crystal & functional & remark & hole barrier from the first layer into the second [eV] \\
\hline
Si0.46875Ge0.53125/MgSe0.875Te0.125 on Zn0.375Cd0.625Se(001) & ML-HSE06 + SOC & this method failed a lab check & 1.75 \\
GaPSb (68.75% Sb)/InAsP (68.75% P) heterostructure on InP(001) & ML-HSE06 + SOC & this method failed a lab check & 0.68 \\
InGaAs (62.5% In)/GaPSb (68.75% Sb) heterostructure on InP(001) & ML-HSE06 + SOC & this method failed a lab check & -0.42 \\
In0.3125Ga0.6875P0.5625Sb0.4375/GaAs heterostructure on GaAs(001) & ML-HSE06 + SOC & this method failed a lab check & 0.49 \\
In0.75Al0.0625Ga0.1875As0.6875P0.3125/InAsP (6.25% P) heterostructure on GaAs(001) & ML-HSE06 + SOC & this method failed a lab check & -0.25 \\
GaAsP (6.25% P)/ZnSSe (37.5% Se) heterostructure on AlAs0.4375P0.5625(001) & ML-HSE06 + SOC & this method failed a lab check & 1.27 \\
GaAs0.875P0.125/In0.375Al0.625P on GaAs0.875P0.125(001) & ML-HSE06 + SOC & this method failed a lab check & 0.78 \\
ZnMgS (6.25% Zn)/Zn0.4375Cd0.5Mg0.0625Se heterostructure on CdSe(110) & ML-HSE06 + SOC & this method failed a lab check & -1.05 \\
GaP/In0.125Al0.3125Ga0.5625P heterostructure on GaAs(001) & ML-HSE06 + SOC & this method failed a lab check & 0.23 \\
InP/In0.125Al0.875As0.5625Sb0.4375 on Al0.5625Ga0.4375Sb(110) & ML-HSE06 + SOC & this method failed a lab check & -0.32 \\
In0.8125Ga0.1875As/In0.3125Al0.6875As on In0.0625Ga0.9375As(001) & ML-HSE06 + SOC & this method failed a lab check & 0.51 \\
In0.375Al0.625P/GaAs0.75Sb0.25 on In0.8125Al0.1875P(001) & ML-HSE06 + SOC & this method failed a lab check & -0.91 \\